Note: every value here is a machine-learned estimate of the named method's result; none was calculated or measured. Some random noise has been added.

Question: For Sn(100) on HfSi2(111) (C49 structure) with 1.4e15 N atoms per square centimetre where the two meet (remark: not checked against measurements), what is the relaxed adhesion energy (work per area to split the interface, minimized over which surface keeps the impurity) in ML-predicted r2SCAN? Answer: 0.43 J/m².
In ML-predicted r2SCAN, the best-site segregation energy (interface minus semiconductor interior) associated with interstitial W at an interface site in the YPd3 (relaxed from COD 1522384)/Si(001) stack (remark: an idealized interface) is -2.6 eV.
Within the ML-predicted r2SCAN+rVV10 approximation, the relaxed separation work (lower of the values for leaving the impurity on the film or on the substrate) for Cu(111) bonded to β-gallia-type Ga2O3(100) with B at a dose of 1.1e15 cm^-2 in between (remark: this method failed a lab check: a work of adhesion's change between two substrates) takes the value 0.56 J/m2.
This section concerns the first-neighbour pair formed by one N atom in place of a host O atom and an extra O atom between lattice sites in InGaZnO4 (P2/m), whose defect binding energy (pair and separate parts all uncharged, positive means bound) in ML-predicted HSE06 is 1.1 eV.
The ML-predicted r2SCAN number for the work of separation of the Cr(110)/Ta-ended TaN(10-12) (tungsten carbide structure) stack with H impurities at 5.8e14 cm⁻² between the layers (remark: not checked against measurements) is 3.4 J/m2.
What does ML-predicted r2SCAN+rVV10 give for the relaxed work of separation of Cr(110) deposited over 7.3 Zr atoms per square nanometre on β-silicon nitride-type Si3N4(10-10) (remark: this method failed its lab check)? 3.51 J/m².
In the case of Ce(001)/Zr-ended aluminium diboride-type ZrB2(0001) with 9.6 atoms of S per square nanometre between film and substrate (remark: this method has passed no lab check, and failed one on pairs that react), the work of separation after relaxation from ML-predicted r2SCAN+rVV10 is 2.4 J/m2.
